Estimates for ideal, clean interfaces

We ran estimated r2SCAN+rVV10 on NdMg2(100) on an YCuS2(100) substrate (remark: this method failed a lab check: work of separation) and found that its work of separation is 1.52 J/m². When Bi2Ru2O7(100) on a Bi2TeO6(010) substrate is calculated with estimated r2SCAN+rVV10 (remark: this method failed a lab check: work of separation), the work of separation is 1.42 J/m². We ran estimated r2SCAN+rVV10 on ErMg(110) on a PrCd(111) substrate and found that its work of separation is 1.83 J/m². When CaMg2As2(0001) on a cubic GeTe(111) substrate is calculated with estimated r2SCAN+rVV10, the work of separation is 0.74 J/m². We ran estimated r2SCAN+rVV10 on ZnSiAs2(110) on a NaLuS2(10-14) substrate and found that its work of separation is 0.53 J/m². When zircon-structured YVO4(110) with a Ce(001) overlayer is calculated with estimated r2SCAN+rVV10 (remark: this method failed a lab check: a work of adhesion's change between two substrates), the work of separation is 1.71 J/m². When P6/mmm LaZn5(10-10) on P42/mnm IrO2(110) is calculated with estimated r2SCAN+rVV10, the work of separation is 3.83 J/m². We ran estimated r2SCAN+rVV10 on RhTe(10-10) on a Ba2ZnN2(001) substrate (remark: this method failed a lab check: work of separation) and found that its work of separation is 0.74 J/m². We ran estimated r2SCAN+rVV10 on ZrO2(101) (tetragonal zirconia type) with a Ca(001) overlayer (remark: this method failed a lab check: a work of adhesion's change between two substrates) and found that its work of separation is 1.22 J/m². When In(101) on a SrTl(110) substrate is calculated with estimated r2SCAN+rVV10, the work of separation is 1.25 J/m². We ran estimated r2SCAN+rVV10 on Pb(111) on a MoSi2(101) substrate and found that its work of separation is 1.65 J/m². We ran estimated r2SCAN+rVV10 on Cu(111) on a CuBr(110) substrate (remark: this method failed a lab check: work of separation) and found that its work of separation is 0.99 J/m². We ran estimated r2SCAN+rVV10 on P63/mmc Ti2GaC(0001) on Cmcm SrSn(010) and found that its work of separation is 1.77 J/m². When cubic La(100) on a ScSb(100) substrate is calculated with estimated r2SCAN+rVV10, the work of separation is 1.68 J/m². We ran estimated r2SCAN+rVV10 on Pd(001) on Li2SiO3(100) (lithium metasilicate structure) (remark: this method failed a lab check: a work of adhesion's change between two substrates) and found that its work of separation is 0.67 J/m². We ran estimated r2SCAN+rVV10 on Ti2AlC(0001) on a HfB12(100) substrate and found that its work of separation is 5.25 J/m². We ran estimated r2SCAN+rVV10 on Fd-3m LiGa(110) on Fm-3m TiN(100) and found that its work of separation is 1.11 J/m². We ran estimated r2SCAN+rVV10 on TiW(111) [bcc (111)] on a Fe2O3(0001) substrate (remark: this method failed a lab check: work of separation) and found that its work of separation is 4.2 J/m². When Fd-3m Mg2GeO4(110) on P-4m2 AlInAs2(100) [zincblende (110)] is calculated with estimated r2SCAN+rVV10, the work of separation is 2.27 J/m². When Nb(110) on a ZnSe(110) substrate is calculated with estimated r2SCAN+rVV10 (remark: this method failed a lab check: work of separation), the work of separation is 2.11 J/m². When HfIr3(111) on a hexagonal NbN(10-10) substrate is calculated with estimated r2SCAN+rVV10, the work of separation is 3.19 J/m². We ran estimated r2SCAN+rVV10 on TiGe2(010) on an In4Te3(010) substrate (remark: this method failed a lab check: work of separation) and found that its work of separation is 0.69 J/m². We ran estimated r2SCAN+rVV10 on ZrSi2(010) on a TiS3(001) substrate (remark: this method failed a lab check: work of separation) and found that its work of separation is 2.44 J/m². When ZrMo2(110) on a PdCu3(110) substrate is calculated with estimated r2SCAN+rVV10, the work of separation is 4.47 J/m².